Properties predicted by machine learning for possibly hypothetical materials:

ML-r²SCAN run on Ni with Bi in solid solution (900 K) finished: Gibbs energy of GB segregation = -1.13 eV
ML-r2SCAN+U run on GaCoRbF₆ (P3̄1c, trigonal) finished: me* = 17.8 m_0